| Crystal | Space group | System | Theory | Remark | Result |
|---|---|---|---|---|---|
| TlCrMo2O8 | Pbcn | neutral thallium vacancy (VTl), in the thallium-rich limit | ML-r2SCAN meta-GGA | - | formation energy E_f 2.57 eV |
| Si-Mg-La-Al-O glass (cation ratio Si:Mg:La:Al = 45:25:23:7) | - | - | ML-r2SCAN meta-GGA | a learned potential made the glass | predicted E_g including tail states 4.42 eV |
| La2Bi2Si | C2/c | (100)-oriented surface | ML-r2SCAN meta-GGA | - | *H2O adsorption energy ΔE from r2SCAN -0.70 eV |
| C5H8LiNO4 | P2_12_12_1 | neutral carbon vacancy (VC), in the carbon-rich limit | ML-r2SCAN+rVV10 | - | formation energy E_f 0.93 eV |
| Mg2ThSe4 | Amm2 | antimony-for-thorium substitution (SbTh) | ML-DD-RSH-CAM | further charges may be stable | (-/0) defect level above the top of the valence band 1.12 eV |
| Li2N2O7 | P-1 | - | ML-r2SCAN meta-GGA | - | effective mass (holes) 14.2 m0 |
| GeRuO4 | C2/m | - | ML-r2SCAN meta-GGA | - | m_e* 2.9 m0 |
| Ba2P2TeO9 | P-1 | nitrogen-for-oxygen substitution (NO) | ML-HSE06 hybrid DFT | further charges may be stable | (-/0) defect level above the top of the valence band 1.57 eV |
| NaVO2(OH)2 | C2/c | (100)-oriented surface | ML-r2SCAN+rVV10 | - | ionisation energy 6.66 eV |
| film of W2B (101) on AgAlTe2 (101) | - | - | ML-r2SCAN+rVV10 | this method failed a lab check | work of separation W_sep 2.20 J m⁻² |
| hexagonal MoS2 (0001)/CuAlSe2 (101) heterointerface | - | - | ML-r2SCAN+rVV10 with HSE06 band edges | - | hole barrier from MoS2 into CuAlSe2 -0.03 eV |
| RbClO4 | P-3m1 | - | ML-HSE06 hybrid DFT | - | predicted bandgap energy 7.83 eV |
| MgSn4Te5 | I4 | - | ML-r2SCAN+rVV10 | without LO-TO splitting | top zone-centre optical mode 170 cm⁻¹ |
| junction between In0.3125Ga0.6875As0.75Sb0.25 and GaP on a (001) GaAs substrate | - | - | ML-HSE06 + spin-orbit coupling | this method failed a lab check | electron barrier from In0.3125Ga0.6875As0.75Sb0.25 into GaP 0.22 eV |
| Al (100)/InGaN2 (010) [wurtzite (10-10)] | - | - | ML-r2SCAN+rVV10 with HSE06 band edges | this method failed a lab check | n-type Schottky barrier -0.15 eV |
| junction between NaTaO3 and LaGa0.5Sc0.5O3 on a (001) SrTiO3 substrate | - | - | an ML model of a dielectric-dependent hybrid + spin-orbit coupling | this method failed a lab check | hole barrier from NaTaO3 into LaGa0.5Sc0.5O3 -0.24 eV |